the Sr₀.₅Ca₀.₅TiO₃/LaInO₃ heterojunction, coherently strained to (001)-oriented K₀.₅Ag₀.₅Ta₀.₅Nb₀.₅O₃ was studied in an ML model of a dielectric-dependent hybrid+SOC (remark: this method failed a lab check), where its hole barrier from the first layer into the second equals 0.02 eV.
Within ML-r2SCAN+rVV10, Li₁₄H₁₂F₂N₆Se₂S (#2) is found to have a hole mass of 5.9 m_e.